# Surrogate-model predictions for real and hypothetical materials (not first-principles results)

Task: estimate the ML-r2SCAN result for the Mg_Cu–Cu_Mg double antisite in Cu2Zn2MgCaO6 (space group I-4) (charge: 0).
Answer: energy to exchange two nearby atoms 0.4 eV

Task: estimate the ML-r2SCAN result for the (001) surface of Hf6In2B (space group C2/m).
Answer: surface energy 1.7 J/m²

Task: estimate the ML-r2SCAN+rVV10 with HSE06 band edges result for the Sc(0001)–β-YF3-type YF3(111) interface.
Answer: electron barrier 2.7 eV

Q: What does ML-HSE06 give for a Ni dopant on an As site in arsenic(III) telluride (As2Te3) (space group C2/m) (remark: further charges may be stable)?
A: The transition level above valence band (0/-1) is 0.2 eV.

Task: estimate the ML-r2SCAN result for PtCuZn3Al6Zr (space group P4/mmm).
Answer: plasma frequency 4.8 eV

Q: What does ML-r2SCAN give for dilute-limit Sc incorporation in face-centered cubic metallic rhodium?
A: The heat of solution from its element is -2.4 eV.

Q: What does ML-r2SCAN give for the (21-30) surface of W2N (space group P-31m)?
A: The work function is 4.3 eV.

Task: estimate the ML-r2SCAN result for WZnO3F2 (space group P2_1).
Answer: bulk modulus 74 GPa

Task: estimate the ML-r2SCAN result for a-Nb14.4Al13La6.8O65.8 (remark: a learned potential made the glass).
Answer: static dielectric constant 18

Task: estimate the ML-HSE06 result for amorphous gallium-germanium-tellurium-selenium (14 at.% Ga, 15 at.% Ge, 60 at.% Te and 11 at.% Se) (remark: a learned potential made the glass).
Answer: predicted gap without tail states 1.4 eV

Q: What does ML-r2SCAN+U give for TiFe3Na3O8 (space group Pnnm)?
A: The hole mass is 2.0 m_e.

Q: What does ML-r2SCAN+rVV10 with HSE06 band edges give for tetragonal Ga2AsP(001) [zincblende (100)] deposited on cubic Si(100)?
A: The valence offset (film less substrate) is -0.2 eV.

Task: estimate the ML-r2SCAN result for the Pb_Hf–Hf_Pb double antisite in PbZr12HfSr2O9 (space group Cm) (charge: 0).
Answer: energy to exchange two nearby atoms 2.6 eV

Q: What does ML-vdW-DF-cx give for AlPo2 (space group P-3m1)?
A: The formation energy is -0.1 eV per atom.

Task: estimate the ML-r2SCAN+U result for Sr3FeCu2Bi3O13 (space group Pmmm) (remark: without LO-TO splitting).
Answer: highest zone-center phonon 591 cm⁻¹

Q: What does ML-r2SCAN give for the (01-12) facet of W5Tc3 (space group R-3m)?
A: The work function is 4.4 eV.

Task: estimate the ML-r2SCAN result for the (100) facet of yttrium hafnate (Y2Hf2O7) (space group C2/m) (from the bulk band edges).
Answer: ionization energy 6.3 eV

Task: estimate the ML-r2SCAN result for AuFe3Sc4C8 (space group R-3m).
Answer: mean linear thermal expansion at 300 K 8 ppm/K

Q: What does ML-r2SCAN give for Ag2YSi2 (space group I4/mmm)?
A: The phonon-limited resistivity at 300 K is 12 μΩ cm.

Q: What does ML-r2SCAN with hybrid band edges give for a-HfGeO4 on a GaN substrate (remark: a learned potential made the glass; this method failed a lab check)?
A: The electron barrier is 1.6 eV.

Q: What does ML-r2SCAN+rVV10 give for Ag(001) on Sr-ended SrVO3(001) (cubic perovskite structure) (remark: this method failed a lab check)?
A: The work of separation is 0.9 J/m².

Task: estimate the ML-r2SCAN+rVV10 result for amorphous tellurium-sulfur (11 at.% Te and 89 at.% S) (remark: a learned potential made the glass).
Answer: formation energy 0.1 eV/atom

Task: estimate the ML-r2SCAN and r2SCAN+rVV10 result for AgCSO3Br3 (space group R-3).
Answer: static dielectric constant 5.5

Q: What does ML-r2SCAN give for the (010) facet of ZnNa2H4 (space group Fddd)?
A: The ionization energy is 5.5 eV.